Machine-learning estimates, not calculations

| Crystal | Space group | System | Method | Migration barrier [eV] |
|---|---|---|---|---|
| HfSiO4 | I41/amd | Bi migration by the interstitial mechanism, zircon-type, charge +5 | surrogate r2SCAN | 1.79 |
| silicon | - | migration of the Hf_{Si}–V_{Si} pair, singly negative | ML-estimated HSE06 | 2.42 |
| lithium tantalate | R3c | interstitial boron (B_{i}) diffusion, rhombohedral, singly positive | surrogate HSE06 | 1.16 |
| tungsten disulphide | P63/mmc | interstitial lanthanum (La_{i}) diffusion, bulk 2H, triply positive | ML-estimated r2SCAN | 1.5 |
| zirconium dioxide | P21/c | interstitial aluminum (Al_{i}) diffusion, monoclinic, singly positive | ML-r2SCAN | 2.5 |
| germanium | - | migration of the Nb_{Ge}–V_{Ge} pair, singly positive | ML-predicted HSE06 | 1.57 |
| silicon dioxide | P3221 | interstitial carbon (C_{i}) diffusion, α-quartz, net charge +4 | ML-predicted r2SCAN | 1.34 |
| yttrium oxyfluoride | R-3m | interstitial tantalum (Ta_{i}) diffusion, rhombohedral, net charge 0 | estimated HSE06 | 1.65 |
| elemental silver | - | migration of the Ta_{Ag}–V_{Ag} pair | ML-r2SCAN | 0.69 |
| zinc(II) selenide | - | interstitial ruthenium (Ru_{i}) diffusion, singly positive | estimated r2SCAN | 0.65 |
| cobalt disilicide | Fm-3m | migration of the Y_{Si}–V_{Si} pair, fluorite-type | ML-predicted r2SCAN | 2.32 |
| yttrium aluminum garnet | Ia-3d | interstitial tantalum (Ta_{i}) diffusion, garnet, triply positive | surrogate HSE06 | 1.37 |